Predictions of a model fitted to DFT for real and hypothetical materials:

formula	symmetry	system	functional	remark	result
LiYC6Te2	P21/m	neutral Li vacancy, Li-rich	ML-r2SCAN meta-GGA	-	energy of formation 1.86 eV
(100)-oriented MoZrSi surface	Pnma	-	ML-r2SCAN meta-GGA	-	specific surface energy 2.78 J m-2
CaMo₂Ge	Fm3̄m	-	ML-r2SCAN meta-GGA	-	compression modulus 125 GPa
amorphous Al₀.₇₈Sr₀.₂₂O₀.₈₁N₀.₃₈	-	-	ML-r2SCAN+rVV10	a learned potential made the glass	mass density 3.45 g/cm^3
RuBO3	P6322	(10-11) surface	ML-r2SCAN meta-GGA	-	specific surface energy 1.40 J m-2
amorphous SiO₂-Al₂O₃-B₂O₃-P₂O₅ (15.5 mol% Al₂O₃, 8.4 mol% B₂O₃ and 5.2 mol% P₂O₅, balance SiO₂)	-	-	ML-r2SCAN meta-GGA	a learned potential made the glass	ε(0) 4.29
amorphous Ge₅₀As₂₇Se₂₃	-	-	ML-r2SCAN+rVV10	a learned potential made the glass	Young's modulus of elasticity 44.4 GPa
graphite/ML phosphorene contact	-	-	ML-r2SCAN+rVV10 with HSE06 band edges	this method failed a lab check	n-type Schottky barrier 0.74 eV
FeMg₄O₅	C2/m	neutral vacancy on the O sublattice, O-rich	ML-r2SCAN+U	-	energy of formation 6.48 eV
Cr (110)/ML MoSe₂ contact	-	-	ML-r2SCAN+rVV10	-	unrelaxed W_sep 1.64 J m-2
Er5Os3Ag2	P4/mmm	neutral Os vacancy, Os-rich	ML-r2SCAN meta-GGA	-	energy of formation 0.77 eV
interface of InGaSb (43.75% In) with InAsP (93.75% P), (001) orientation, at the in-plane lattice constant of GaSb	-	-	ML-HSE06+SOC	this method failed a lab check	Ec(InAs₀.₀₆₂₅P₀.₉₃₇₅) - Ec(In₀.₄₃₇₅Ga₀.₅₆₂₅Sb) -0.36 eV